Neural-network predictions

PdCoSnS4 (space group No. 1) | ML-r2SCAN+rVV10 | maximum atomic magnetic moment μ_max: 1.5 Bohr magnetons
Zn2NiO3 (space group No. 5) | ML-r2SCAN+U | maximum atomic magnetic moment μ_max: 1.7 Bohr magnetons
MgCr3S4 (space group No. 31) | ML-r²SCAN | maximum atomic magnetic moment μ_max: 3.4 Bohr magnetons
V3As4WO20 (space group No. 3) | ML-r2SCAN+rVV10 | maximum atomic magnetic moment μ_max: 0.6 Bohr magnetons
NiOs2O6 (space group No. 150) | ML-r²SCAN | maximum atomic magnetic moment μ_max: 1.4 Bohr magnetons
Co11Ni9As12 (space group No. 65) | ML-GGA-PBEsol | maximum atomic magnetic moment μ_max: 0.5 Bohr magnetons
Ca2Co12P7 (space group P-6) | ML-r²SCAN | maximum atomic magnetic moment μ_max: 1.1 Bohr magnetons
DyNbCrO5 (space group No. 2) | ML-r²SCAN (remark: 4f moments left out) | maximum atomic magnetic moment μ_max: 2.8 Bohr magnetons
LaCoAs2 (space group P4/nmm) | ML-GGA-PBEsol | maximum atomic magnetic moment μ_max: 0.5 Bohr magnetons
Fe5(BrO4)4 (space group No. 2) | ML-HSE | maximum atomic magnetic moment μ_max: 4 Bohr magnetons
GaU6O12 (space group No. 148) | ML-r²SCAN | maximum atomic magnetic moment μ_max: 1.6 Bohr magnetons
TiCo4Si2 (space group No. 136) | ML-r²SCAN | maximum atomic magnetic moment μ_max: 1.6 Bohr magnetons